ML estimates (not first-principles results).

We ran ML-r2SCAN on La2O7Pt2 (P4/mmm) and found that its ionic permittivity is 9.9.
When Al4InN5 (P-4m2) is calculated with ML-r2SCAN, the ionic permittivity is 4.20.
We ran ML-r2SCAN on CaH3K (Pm-3m) and found that its ionic permittivity is 6.9.
When Br2Hg3O2 (P21/c) is calculated with ML-r2SCAN, the ionic permittivity is 10.1.
When SPu2O6 (C2/c) is calculated with ML-r2SCAN and r2SCAN+rVV10, the ionic permittivity is 11.4.
We ran ML-PBEsol+U on KTlY2Hg2Te6 (Pmmn) and found that its ionic permittivity is 11.8.
We ran ML-r2SCAN on MgO6PtTe (P4bm) and found that its ionic permittivity is 4.7.
When Ba3MgN4Sn (Pnna) is calculated with ML-r2SCAN, the ionic permittivity is 16.7.
We ran ML-r2SCAN on CrO6Sc2 (P42/mnm) and found that its ionic permittivity is 67.
We ran ML-r2SCAN and r2SCAN+rVV10 on Ca6O8Zr (Fm-3m) and found that its ionic permittivity is 9.3.
When Sr2Ge3O8 (C2/m) is calculated with ML-r2SCAN, the ionic permittivity is 7.6.
When Ba2CrNbO6 (C2/m) is calculated with ML-r2SCAN and HSE06, the ionic permittivity is 24.2.
When O5SeSn (C2/c) is calculated with ML-r2SCAN, the ionic permittivity is 5.1.
We ran ML-r2SCAN+U and PBEsol+U on BaCa3Ga4O12 (P1) and found that its ionic permittivity is 10.8.
When Ba3GeSe4 (Pmn21) is calculated with ML-r2SCAN and r2SCAN+rVV10, the ionic permittivity is 15.4.
When Ba2NO3P (Pnma) is calculated with ML-r2SCAN, the ionic permittivity is 11.9.
We ran ML-r2SCAN+U and HSE06 on As2Co2O5 (P-1) and found that its ionic permittivity is 4.06.
When Ca2Ge2MnO7 (P-421m) is calculated with ML-r2SCAN+U and HSE06, the ionic permittivity is 9.4.
When sodium germanate (P21/c) is calculated with ML-r2SCAN, the ionic permittivity is 3.64.
When GdSeI (P21) is calculated with ML-r2SCAN and r2SCAN+rVV10, the ionic permittivity is 4.9.
When barium metatantalate (C2221) is calculated with ML-r2SCAN, the ionic permittivity is 34.4.
When BaBiIO2 (Cmcm) is calculated with ML-r2SCAN, the ionic permittivity is 8.4.
We ran ML-r2SCAN+U and HSE06 on O6SbTaZn (P42nm) and found that its ionic permittivity is 16.1.
When CrO6SbZr (P-31c) is calculated with ML-r2SCAN+U and HSE06, the ionic permittivity is 12.1.
We ran ML-r2SCAN on F10MgRh2Tl2 (P21/c) and found that its ionic permittivity is 6.1.
When SrCa2P2 (P-3m1) is calculated with ML-r2SCAN and r2SCAN+rVV10, the ionic permittivity is 6.8.
When CaAg2(CO3)2 (P-3) is calculated with ML-r2SCAN, the ionic permittivity is 5.2.
We ran ML-r2SCAN on CaO6WZn2 (R3) and found that its ionic permittivity is 23.2.
We ran ML-r2SCAN on Sr3La4O9 (R3) and found that its ionic permittivity is 19.1.
When rubidium peroxide (Immm) is calculated with ML-r2SCAN and r2SCAN+rVV10, the ionic permittivity is 3.02.
When AgSiAsS (Cc) is calculated with ML-r2SCAN, the ionic permittivity is 2.26.
When Li2MnNi5O8 (Immm) is calculated with ML-r2SCAN+U and HSE06, the ionic permittivity is 7.3.